Compound & Symmetry & Method & max. atomic moment [Bohr magnetons] \\
\hline
Zr2GaNiB2N2 & R3m, No. 160 & ML-PBEsol & 0.157 \\